Output of a DFT surrogate for real and hypothetical materials.

formula, method, remark, electron barrier [eV]
interface between Ni2In and SiGe(110), ML-r2SCAN with HSE06 band edges, this method failed a lab check, 0.70
interface between VGe2 and 6H-SiC(000-1), ML-r2SCAN with HSE06 band edges, this method failed a lab check, 1.63
Hf5Ge3 on CdS(0001), ML-r2SCAN with HSE06 band edges, this method failed a lab check, -0.35
interface between RuGa and GaP(100), ML-r2SCAN with HSE06 band edges, this method failed a lab check, 1.33
interface between AgZn and AlGaN2(0001), ML-r2SCAN with HSE06 band edges, this method failed a lab check, 1.62
interface between TaC and AlGaN2(10-10), ML-r2SCAN with HSE06 band edges, this method failed a lab check, 1.46
interface between LaGe and 3C-SiC(110), ML-r2SCAN with HSE06 band edges, this method failed a lab check, 0.62
interface between Co and Ge(110), ML-r2SCAN with HSE06 band edges, this method failed a lab check, 0.55
interface between TaSi2 and diamond(100), ML-r2SCAN with HSE06 band edges, this method failed a lab check, 4.23
interface between Sc3In and 3C-SiC(110), ML-r2SCAN with HSE06 band edges, this method failed a lab check, 0.49
interface between VRh3 and diamond(100), ML-r2SCAN with HSE06 band edges, this method failed a lab check, 4.26
ZrH on Ge(111), ML-r2SCAN with HSE06 band edges, this method failed a lab check, 0.51
interface between ErSb and Si(100), ML-r2SCAN with HSE06 band edges, this method failed a lab check; 4f levels left out, 0.30
interface between MgIr2 and AlGaN2(000-1), ML-r2SCAN with HSE06 band edges, this method failed a lab check, 2.06
interface between IrSn and H-terminated diamond(100), ML-r2SCAN with HSE06 band edges, this method failed a lab check, 4.91
interface between Ni3Sb and BP(001), ML-r2SCAN with HSE06 band edges, this method failed a lab check, 1.33
Er5Si3 on F-terminated diamond(111), ML-r2SCAN with HSE06 band edges, this method failed a lab check; 4f levels left out, 0.46
interface between ScRh3 and Si(100), ML-r2SCAN with HSE06 band edges, this method failed a lab check, 0.50
interface between Nb3Au2 and GaN(000-1), ML-r2SCAN with HSE06 band edges, this method failed a lab check, 1.02
interface between PdSn4 and AlN(10-10), ML-r2SCAN with HSE06 band edges, this method failed a lab check, 2.64
ErZn12 on diamond(111), ML-r2SCAN with HSE06 band edges, this method failed a lab check; 4f levels left out, 4.27
interface between Zr3Ga2 and InGaAs2(001), ML-r2SCAN with HSE06 band edges, this method failed a lab check, -0.13
interface between YAg and β-Ga2O3(-201), ML-r2SCAN with HSE06 band edges, this method failed a lab check, -0.26
interface between Sm and 4H-SiC(0001), ML-r2SCAN with HSE06 band edges, this method failed a lab check; 4f levels left out, 1.08
interface between ZrVSi and GaAs(100), ML-r2SCAN with HSE06 band edges, this method failed a lab check, 0.54
interface between ZrGe2 and CdS(10-10), ML-r2SCAN with HSE06 band edges, this method failed a lab check, 0.02
interface between NbB and O-terminated diamond(110), ML-r2SCAN with HSE06 band edges, this method failed a lab check, 3.19
interface between Ta2C and Si(110), ML-r2SCAN with HSE06 band edges, this method failed a lab check, 0.33
interface between C49-TiSi2 and AlN(000-1), ML-r2SCAN with HSE06 band edges, this method failed a lab check, 2.27
Mg2La on InGaP2(110), ML-r2SCAN with HSE06 band edges, this method failed a lab check, 0.71
interface between RuB2 and AlAs(110), ML-r2SCAN with HSE06 band edges, this method failed a lab check, 0.74
interface between TiCu and GaN(10-10), ML-r2SCAN with HSE06 band edges, this method failed a lab check, 0.57